# Learned estimates of DFT results for known or invented materials (not simulated directly)

[ML-r2SCAN meta-GGA] Pd14AgZn (Amm2): formation energy per atom = -0.1 eV per atom
[ML-r²SCAN+rVV10] Y2Mg2Si2Te (R3m): formation energy per atom = -0.8 eV per atom
[ML-DFT-LDA] Th3SeS2 (P-3m1): formation energy per atom = -1.9 eV per atom
[ML-r2SCAN meta-GGA] ZrIrCuAl (F-43m): formation energy per atom = -0.7 eV per atom
[ML-r2SCAN meta-GGA] ScTiCu2Si4 (P1): formation energy per atom = -0.4 eV per atom
[ML-r2SCAN meta-GGA] KCa9NiN6 (P-4): formation energy per atom = -0.7 eV per atom
[ML-r2SCAN meta-GGA] Mg2Al4Ga2CuSn12 (R-3m): formation energy per atom = 0.1 eV per atom
[ML-r²SCAN+rVV10] CdLa3Te4 (Cmmm): formation energy per atom = -1.5 eV per atom